Approximate values from a learned model for known or invented materials (not first-principles results).

## Sn2PuF8 [C2/m], (201) surface, from the bulk band edges
ML-r²SCAN+rVV10 results
ionization potential: 6.83 eV

## a-TiS2 on top of monolayer MoS2
ML-r²SCAN with hybrid band edges results
remark: a learned potential made the glass; this method failed a lab check
conduction band offset (insulator relative to the semiconductor): 0.50 eV

## anti-anatase-type Mo2N(001) with a Sr(111) overlayer
ML-r²SCAN+rVV10 results
remark: this method failed a lab check
work of separation: 1.80 J m-2

## Ta3La–a-ZrO2 interface, interfacial oxygen 7 nm⁻²
ML-r2SCAN results
remark: a learned potential made the glass; this method failed a lab check
effective gate work function φ_m,eff: 3.53 eV

## rhombohedral Bi3SbS3 [R3m]
ML-r2SCAN results
bulk modulus B_0: 26.1 GPa

## (010) orthorhombic Rb2Li14Sn3O14 surface [Immm], from the bulk band edges
ML-r2SCAN results
ionization potential: 4.77 eV

## orthorhombic Na2S5(011)/cubic CdS(110) heterojunction
ML-r²SCAN+rVV10 with HSE06 band edges results
barrier height for holes going from the film to the substrate: 0.42 eV

## tetragonal Co3Sb [I4/mmm]
ML-r²SCAN, quasi-harmonic to first order results
α_V/3 at room temperature (r2SCAN): 15.3 10⁻⁶/K

## (11-20) hexagonal Sr3Cr2WO9 surface [P6_3/mmc], from the bulk band edges
ML-r²SCAN+U results
ionization potential: 5.49 eV

## Cu9InAs2S12 [P-3m1]
ML-r2SCAN results
bulk modulus B_0: 78 GPa

## AlGaN2(10-10)/Nb2Se interface
ML-r²SCAN with HSE06 band edges results
remark: this method failed a lab check
n-type Schottky barrier height: 1.72 eV

## BaTiO3/SrZr0.5Sn0.5O3 on SrTiO3(001)
an ML model of a dielectric-dependent hybrid + SOC results
remark: this method failed a lab check
barrier height for electrons going from the first layer to the second layer: 2.71 eV